thallium beryllium fluoride (TlBeF3) in Pnma, No. 62 was studied in ML-r²SCAN and HSE06, where its strongest infrared line's intensity equals 473 km/mol.
Within ML-r²SCAN, YGeAsO6 in Pmm2, No. 25 is found to have a cohesive energy with spin-orbit coupling of 5.37 eV/atom.